Estimates for ideal, clean interfaces

According to ML-estimated r2SCAN+rVV10, Fm-3m Au(110) on P-62m CaAgAs(10-10) (remark: this method failed a lab check: work of separation) has a work of separation of 2.01 J/m².
At the ML-estimated r2SCAN+rVV10 level, a Sn(110) (I4_1/amd)/Al(111) (Fm-3m) junction shows a work of separation of 1.32 J/m².
At the ML-estimated r2SCAN+rVV10 level, a LaRh2(110) (Fd-3m)/ScPtSb(110) (F-43m) junction (remark: this method failed a lab check: work of separation) shows a work of separation of 2.47 J/m².
According to ML-estimated r2SCAN+rVV10, Ce(111) on Sr2TiO4(001) (K2NiF4 structure) (remark: this method failed a lab check: a work of adhesion's change between two substrates) has a work of separation of 1.69 J/m².